Properties predicted by machine learning for possibly hypothetical materials (not first-principles results):

- Li₃In₄Ga₂Te₆As₃ (Imm2): ML-r2SCAN+rVV10 and r2SCAN piezoelectric coefficient d_33 maximized over crystal orientation 2.9 pC/N
- Mg4BeTe5 (P3m1): ML-r2SCAN+rVV10 and r2SCAN piezoelectric coefficient d_33 maximized over crystal orientation 5.1 pC/N
- GeSi₄Se₆ (F4̄3m): ML-r²SCAN piezoelectric coefficient d_33 maximized over crystal orientation 3.8 pC/N
- Ca₂OS (I4̄2d): ML-r²SCAN piezoelectric coefficient d_33 maximized over crystal orientation 16.6 pC/N
- Ba₈Gd₃TmIn₄O₂₀ (P23): ML-r²SCAN piezoelectric coefficient d_33 maximized over crystal orientation 3.0 pC/N
- LiCaAs (F4̄3m): ML-r²SCAN piezoelectric coefficient d_33 maximized over crystal orientation 2.1 pC/N
- Pr₃Sc₅AgRh₃S₁₇ (P4̄2₁c): ML-r²SCAN piezoelectric coefficient d_33 maximized over crystal orientation 3.8 pC/N
- ZnHg₂Te₃ (Cc): ML-r²SCAN piezoelectric coefficient d_33 maximized over crystal orientation 2.5 pC/N
- BiSb₃Se₃O₃ (P1): ML-r2SCAN+rVV10 and r2SCAN piezoelectric coefficient d_33 maximized over crystal orientation 42.9 pC/N
- CuCdV₄O₁₂ (C2): ML-r2SCAN+U and HSE06 piezoelectric coefficient d_33 maximized over crystal orientation 2.6 pC/N
- CuMnInTe₃ (Cm): ML-r2SCAN+rVV10 and PBEsol+U piezoelectric coefficient d_33 maximized over crystal orientation 1.7 pC/N
- Ga2TeS2 (I41md): ML-r2SCAN+rVV10 and r2SCAN piezoelectric coefficient d_33 maximized over crystal orientation 2.1 pC/N
- Lu₂Sc₆Ag₂Sn₃S₁₈ (C2): ML-r²SCAN piezoelectric coefficient d_33 maximized over crystal orientation 7.0 pC/N
- Ca₂MnZrS₅ (Cmc2₁): ML-r2SCAN and PBEsol+U piezoelectric coefficient d_33 maximized over crystal orientation 28.4 pC/N
- Cd2AsN3 (Cmc21): ML-r²SCAN piezoelectric coefficient d_33 maximized over crystal orientation 11.2 pC/N
- Rb₆ZrWS₈ (F4̄3m): ML-r²SCAN piezoelectric coefficient d_33 maximized over crystal orientation 6.2 pC/N